Within an ML model of a learned potential, amorphous Ga₀.₁₂As₀.₁₆S₀.₇₂ is found to have a density (d) of 2.73 g cm⁻³.
Within ML-r2SCAN, the Ba₂ZrMnFe₄Sn₃ (110) surface [No. 216] is found to have a surface energy σ of 0.80 J m⁻².
Ta₃NbGe₂O₁₄ [No. 99] was studied in ML-r2SCAN, where its high-frequency dielectric constant equals 4.79.
a Ti₀.₈Ta₀.₂O₂.₁/4H-SiC gate stack was studied in ML-r2SCAN with hybrid band edges (remark: a learned potential made the glass; this method failed a lab check), where its ΔEc (Ti₀.₈Ta₀.₂O₂.₁ relative to 4H-SiC) equals -0.26 eV.